Machine-learning estimates, not calculations

Al on the Zr site next to Mn replacing a Zr atom in monoclinic ZrO2 was studied in ML-HSE06, where its defect-pair binding energy for Al_Zr(-1) + Mn_Zr(0) → Al_Zr–Mn_Zr(-1) equals 0.21 eV.
P substituting for O next to a V_O vacancy in crystalline InGaZnO4, with Ga and Zn ordered in rows was studied in estimated HSE06, where its binding energy in the neutral charge state equals 1.38 eV.
Ru in interstitial configuration carrying total charge +2 in wurtzite ZnO was studied in ML-r2SCAN, where its migration barrier equals 1.43 eV.
Within surrogate HSE06, Li on In's site next to a vacancy of In in zinc-blende InP (F-43m) (remark: shallow levels aren't counted) is found to have a thermodynamic charge transition level (0/-1) from the valence band of 0.5 eV.
Interstitial Cl next to interstitial H in zircon, ZrSiO4 was studied in surrogate HSE06, where its neutral-state association energy equals 3.05 eV.
A nearest-neighbor pair of Fe in place of one Ga atom and As at a Ga site in β-Ga2O3 was studied in estimated HSE06, where its charge-conserving binding energy for As_Ga(+2) + Fe_Ga(+1) → As_Ga–Fe_Ga(+3) equals -0.51 eV.
Within ML-predicted HSE06, Mg on Ge's site next to Y on Ge's site in hexagonal GeO2 is found to have a pair binding energy (Mg_Ge(-1) + Y_Ge(-1) → Mg_Ge–Y_Ge(-2)) of 0.2 eV.
Within ML-predicted HSE06, Mo at a Ga site paired with substitutional Ti on the Ga sublattice in In0.5Ga0.5As, with In and Ga in alternate (001) planes (the real alloy is mostly random) (remark: shallow levels aren't counted) is found to have a +2/+1 level, VBM-referenced of 0.24 eV.